At the ML-DFT-r2SCAN level, Y2Rh3Ge5 (space group Ibam) shows a plasma frequency of 2.66 eV.